Learned estimates of DFT results for possibly hypothetical materials (not first-principles results):

[ML-HSE06] BaGaAlGeN4 (I-4, no. 82): predicted electronic band gap = 3.55 eV
[ML-r2SCAN] Zr3TiGe4 (P63/mmc), (0001) surface: electron work function = 3.54 eV